{"formula": "R-3m Sb(0001) on P63mc AlN(10-10)", "xc": "ML-r²SCAN+rVV10", "remark": "this method failed a lab check", "work per unit area to separate the interface into two free surfaces [J/m²]": 0.67}
{"formula": "Al4Ge3", "sg": "I-43d", "case": "(110) surface", "xc": "ML-r2SCAN", "surface energy [J/m²]": 0.86}